Surrogate-model predictions

{"formula": "PtGe (001) on a NaHF2 (01-12) substrate", "xc": "estimated r2SCAN+rVV10", "remark": "this method failed a lab check: work of separation", "interface separation energy [J/m^2]": 0.3}
{"formula": "Be (10-11) on a Hf2Ge (112) substrate", "xc": "estimated r2SCAN+rVV10", "interface separation energy [J/m^2]": 2.94}
{"formula": "HoS (100) on a TiSi (110) substrate", "xc": "estimated r2SCAN+rVV10", "interface separation energy [J/m^2]": 1.46}
{"formula": "Pt2Ge (10-10) on a Ti3Al (0001) substrate", "xc": "estimated r2SCAN+rVV10", "interface separation energy [J/m^2]": 4.59}
{"formula": "Cu3Al (100) on a LuRh2 (111) substrate", "xc": "estimated r2SCAN+rVV10", "interface separation energy [J/m^2]": 3.96}
{"formula": "Ag (001) in contact with Ca-terminated CaZrO3 (010)", "xc": "estimated r2SCAN+rVV10", "remark": "this method failed a lab check: a work of adhesion's change between two substrates", "work of interfacial separation per unit area [J/m^2]": 0.81}
{"formula": "Pt (110) on a Ga2Te5 (121) substrate", "xc": "estimated r2SCAN+rVV10", "remark": "this method failed a lab check: work of separation", "interface separation energy [J/m^2]": 2.65}
{"formula": "Rh (100) on a Pt (100) substrate", "xc": "estimated r2SCAN+rVV10", "interface separation energy [J/m^2]": 5.55}
{"formula": "PdSi (101) on a Cu3Ge (001) substrate", "xc": "estimated r2SCAN+rVV10", "interface separation energy [J/m^2]": 2.56}
{"formula": "Ce (001) in contact with Li3PO4 (010)", "xc": "estimated r2SCAN+rVV10", "remark": "this method failed a lab check: a work of adhesion's change between two substrates", "work of interfacial separation per unit area [J/m^2]": 0.71}
{"formula": "Tc (10-11) on a WSi2 (101) substrate", "xc": "estimated r2SCAN+rVV10", "interface separation energy [J/m^2]": 4.77}
{"formula": "P-1 Nb2Se9(010) on P4/nmm BaZrN2(001)", "xc": "estimated r2SCAN+rVV10", "interface separation energy [J/m^2]": 0.69}
{"formula": "R-3m PtCoO2(11-20) on Pnnm FeSe2(001)", "xc": "estimated r2SCAN+rVV10", "remark": "this method failed a lab check: work of separation", "interface separation energy [J/m^2]": 1.83}
{"formula": "Pt3Ge (112) on a ZnSnO3 (11-20) substrate", "xc": "estimated r2SCAN+rVV10", "remark": "this method failed a lab check: work of separation", "interface separation energy [J/m^2]": 1.89}
{"formula": "Ni2Ge (100) on a c-BN (100) substrate", "xc": "estimated r2SCAN+rVV10", "remark": "this method failed a lab check: work of separation", "interface separation energy [J/m^2]": 2.99}
{"formula": "YAg (111) on an Os (0001) substrate", "xc": "estimated r2SCAN+rVV10", "interface separation energy [J/m^2]": 3.44}